A fitted model's guesses for real and hypothetical materials:

When Gd2Ge2O7 (P41212) (absolute temperature 300 K) is calculated with ML-r²SCAN, the isotopically pure lattice thermal conductivity is 3.5 W/(m K).
When Cd2Zn2TeSe3 (C2) is calculated with ML-r²SCAN+rVV10, the mean lattice thermal conductivity with one isotope of each element at 300 K by the Boltzmann equation in r2SCAN is 4.9 W/(m K).
We ran ML-r²SCAN on TlAgCd2Se4 (I-42m) (absolute temperature 300 K) and found that its isotopically pure lattice thermal conductivity is 1.47 W/(m K).
We ran ML-r²SCAN on C7H9BrClNO4 (P-1) (absolute temperature 300 K) and found that its isotopically pure lattice thermal conductivity is 1.18 W/(m K).
We ran ML-r²SCAN on Sr3La2Cu2PtO10 (P21) (at 300 K) and found that its isotopically pure lattice thermal conductivity is 2.14 W/(m K).
We ran ML-r²SCAN+rVV10 on GeS (C2/c) and found that its mean lattice thermal conductivity with one isotope of each element at 300 K by the Boltzmann equation in r2SCAN is 4.6 W/(m K).
When SrCaSc2In2O8 (P1) (absolute temperature 300 K) is calculated with ML-r²SCAN, the isotopically pure lattice thermal conductivity is 3.4 W/(m K).
We ran ML-r²SCAN+rVV10 on BaBrF (P4/nmm) (at 300 K) and found that its isotopically pure lattice thermal conductivity is 2.70 W/(m K).
When Rb2TcCl6 (R-3c) (absolute temperature 300 K) is calculated with ML-r²SCAN+rVV10, the isotopically pure lattice thermal conductivity is 0.61 W/(m K).
We ran ML-r²SCAN on VIn2PO8 (P-1) (absolute temperature 300 K) and found that its isotopically pure lattice thermal conductivity is 4.7 W/(m K).
When La3CoInSe7 (P63) (at 300 K) is calculated with ML-r²SCAN, the isotopically pure lattice thermal conductivity is 0.75 W/(m K).
We ran ML-r²SCAN on BaSbO2Cl (Cmcm) (absolute temperature 300 K) and found that its isotopically pure lattice thermal conductivity is 4.0 W/(m K).
We ran ML-r²SCAN on Ca4In2Ti2O11 (C2) (absolute temperature 300 K) and found that its isotopically pure lattice thermal conductivity is 3.4 W/(m K).
We ran ML-r²SCAN on P2Te3O11 (P-43m) and found that its mean lattice thermal conductivity with one isotope of each element at 300 K by the Boltzmann equation in r2SCAN is 2.04 W/(m K).
We ran ML-r²SCAN+rVV10 on KTbSe2 (Pmc21) (at 300 K) and found that its isotopically pure lattice thermal conductivity is 2.78 W/(m K).
We ran ML-r²SCAN on Gd3Lu3Sc2O12 (P1) (absolute temperature 300 K) and found that its isotopically pure lattice thermal conductivity is 4.1 W/(m K).